# Learned estimates of DFT results for known or invented materials (not first-principles results)

Formula & Functional & Remark & Result \\
\hline
GaN channel with an a-Si$_{0.6}$Ti$_{0.4}$O$_{2}$ dielectric & ML-r2SCAN with hybrid band edges & a learned potential made the glass; this method failed a lab check & conduction band offset (Si$_{0.6}$Ti$_{0.4}$O$_{2}$ relative to GaN) 1.83 eV \\
amorphous Hf0.6La0.4O1.8 on Ga2AsSb & ML-r2SCAN with hybrid band edges & a learned potential made the glass; this method failed a lab check & conduction band offset (Hf$_{0.6}$La$_{0.4}$O$_{1.8}$ relative to Ga$_{2}$AsSb) 2.58 eV \\
GaN channel with an a-La$_{0.6}$Lu$_{0.4}$O$_{1.5}$ dielectric & ML-r2SCAN with hybrid band edges & a learned potential made the glass; this method failed a lab check & conduction band offset (La$_{0.6}$Lu$_{0.4}$O$_{1.5}$ relative to GaN) 1.61 eV \\
amorphous Al0.8Ba0.2O1.4 on GaN & ML-r2SCAN with hybrid band edges & a learned potential made the glass; this method failed a lab check & conduction band offset (Al$_{0.8}$Ba$_{0.2}$O$_{1.4}$ relative to GaN) 2.39 eV \\
GaAs channel with an a-AlN dielectric & ML-r2SCAN with hybrid band edges & a learned potential made the glass; this method failed a lab check & conduction band offset (AlN relative to GaAs) 1.07 eV \\
amorphous B0.8P0.2O1.7 on Ga2AsP & ML-r2SCAN with hybrid band edges & a learned potential made the glass; this method failed a lab check & conduction band offset (B$_{0.8}$P$_{0.2}$O$_{1.7}$ relative to Ga$_{2}$AsP) 3.91 eV \\
GaN channel with an a-Sn$_{0.6}$Hf$_{0.4}$O$_{2}$ dielectric & ML-r2SCAN with hybrid band edges & a learned potential made the glass; this method failed a lab check & conduction band offset (Sn$_{0.6}$Hf$_{0.4}$O$_{2}$ relative to GaN) -0.27 eV \\
single-layer WS$_{2}$ channel with an a-Mg$_{0.6}$Hf$_{0.4}$O$_{0.85}$N$_{0.37}$ dielectric & ML-r2SCAN with hybrid band edges & a learned potential made the glass; this method failed a lab check & conduction band offset (Mg$_{0.6}$Hf$_{0.4}$O$_{0.85}$N$_{0.37}$ relative to WS$_{2}$) 2.29 eV \\
Si channel with an a-Hf$_{0.7}$In$_{0.3}$O$_{1.85}$ dielectric & ML-r2SCAN with hybrid band edges & a learned potential made the glass; this method failed a lab check & conduction band offset (Hf$_{0.7}$In$_{0.3}$O$_{1.85}$ relative to Si) 0.52 eV \\
Ge channel with an a-Sr$_{0.9}$Zr$_{0.1}$O$_{1.33}$Al$_{0.15}$ dielectric & ML-r2SCAN with hybrid band edges & a learned potential made the glass; this method failed a lab check & conduction band offset (Sr$_{0.9}$Zr$_{0.1}$O$_{1.33}$Al$_{0.15}$ relative to Ge) 2.18 eV \\
Si channel with an a-GeSiO$_{4}$ dielectric & ML-r2SCAN with hybrid band edges & a learned potential made the glass; this method failed a lab check & conduction band offset (GeSiO$_{4}$ relative to Si) 1.77 eV \\
GaAs channel with an a-Lu$_{0.6}$Ta$_{0.4}$O$_{1.9}$ dielectric & ML-r2SCAN with hybrid band edges & a learned potential made the glass; this method failed a lab check & conduction band offset (Lu$_{0.6}$Ta$_{0.4}$O$_{1.9}$ relative to GaAs) 1.85 eV \\
Si channel with an a-Hf$_{0.9}$Al$_{0.1}$O$_{1.19}$N$_{0.51}$ dielectric & ML-r2SCAN with hybrid band edges & a learned potential made the glass; this method failed a lab check & conduction band offset (Hf$_{0.9}$Al$_{0.1}$O$_{1.19}$N$_{0.51}$ relative to Si) 1.02 eV \\
SiGe$_{3}$ channel with an a-La$_{0.7}$Al$_{0.3}$O$_{1.29}$N$_{0.14}$ dielectric & ML-r2SCAN with hybrid band edges & a learned potential made the glass; this method failed a lab check & conduction band offset (La$_{0.7}$Al$_{0.3}$O$_{1.29}$N$_{0.14}$ relative to SiGe$_{3}$) 2.26 eV \\
GaN channel with an a-Al$_{0.5}$Y$_{0.5}$O$_{1.09}$N$_{0.27}$ dielectric & ML-r2SCAN with hybrid band edges & a learned potential made the glass; this method failed a lab check & conduction band offset (Al$_{0.5}$Y$_{0.5}$O$_{1.09}$N$_{0.27}$ relative to GaN) 1.56 eV \\
amorphous Ga2Zn2O5 on GaN & ML-r2SCAN with hybrid band edges & a learned potential made the glass; this method failed a lab check & conduction band offset (Ga$_{2}$Zn$_{2}$O$_{5}$ relative to GaN) -0.02 eV \\